Rough figures, taken from calculations and perturbed at random.

The approximate r2SCAN meta-GGA result for the binding energy (positive if they attract) (La_Al(0) + Zr_Al(0) → La_Al–Zr_Al(0)) of La on Al's site next to Zr on Al's site in α-Al2O3 (R-3c) is 0.50 eV.
The hole barrier from the lower sheet into the upper obtained with approximate r2SCAN+rVV10 with HSE06 band edges for 1L-molybdenum disulfide/1L-gallium selenide (remark: this method failed a lab check: barrier for holes) is about -0.31 eV.
This section concerns Ga diffusing interstitially in MgO (Fm-3m, no. 225, rock-salt, q = +1), whose migration barrier (in all three dimensions) in approximate HSE06 hybrid DFT is about 1.7 eV.
The approximate HSE06 hybrid DFT value of the transition level below conduction band (+1/0) for C on N's site next to C on N's site in h-BN (P63/mmc) is about 5.36 eV.
We consider rhombohedral KPrS2(10-11) on top of monoclinic Cu2SiSe3(010) (remark: 4f levels left out), for which the approximate r2SCAN+rVV10 with HSE06 band edges conduction offset (film less substrate) is about 0.51 eV.
The short answer is that the approximate HSE06 hybrid DFT migration barrier (within the (0 0 1) plane) for Ag diffusing interstitially in GaN (P63mc, no. 186, wurtzite, q = +1) is 0.60 eV.
According to approximate r2SCAN meta-GGA, the energy relative to the main interface site (in place of Ge, in the interior of Ge) for interstitial Cl at the Ge/Si(001) interface (1.69×10¹⁴ cm⁻²) (remark: another sort of site lies lower) equals -0.63 eV.
